{"compound": "non-crystalline Si0.61B0.33Mg0.06O1.78", "method": "ML-r2SCAN with HSE06's shift", "remark": "a learned potential made the glass; this method failed a lab check", "estimated Tauc band gap [eV]": 7.73}